Estimated by a model fitted to DFT

According to ML-predicted r2SCAN+rVV10, Ibam Ti6Ge5(110) on F-43m GaP(110) (remark: this method failed a lab check: work of separation) has a work of separation (WoS) of 2.2 J/m².
According to ML-predicted r2SCAN+rVV10, Ni(001) on NiGe(210) (MnP structure) (remark: this method has passed no lab check, and failed one on pairs that react) has an interfacial cleavage energy of 3.3 J/m².
According to ML-predicted r2SCAN+rVV10, a Na2Se(110)/Tl2PtCl6(110) stack has a work of separation (WoS) of 0.4 J/m².
According to ML-predicted r2SCAN+rVV10, the orthorhombic CsPbBr<sub>3</sub>(010)/KHoS<sub>2</sub>(10-14) interface has a work of separation (WoS) of 0.6 J/m².